Estimated by a model fitted to DFT

We ran estimated r2SCAN+rVV10 on hexagonal Ru (10-10)/hexagonal Ti (0001) and found that its work per unit area to separate the interface into two free surfaces is 6.09 J m⁻².